Machine-learning estimates, not calculations

With ML-r2SCAN+rVV10, we obtain for Pm-3m Fe4N(100) on R-3m SnSb2Te4(0001) (remark: this method failed a lab check: work of separation) an interfacial work of separation of 1.88 J/m2.

Calculations on the IrGe (001) [Pnma]/FeSn (10-10) [P6/mmm] interface with ML-r2SCAN+rVV10 yield an interfacial work of separation of 2.45 J/m2.

Calculations on Pm-3m ScPd3(110) on Pa-3 CuS2(110) with ML-r2SCAN+rVV10 yield an interfacial work of separation of 3.21 J/m2.

With ML-r2SCAN+rVV10, we obtain for the RbErO2 (10-14) [R-3m]/Ba2ZnBi2 (010) [Ibam] interface an interfacial work of separation of 0.58 J/m2.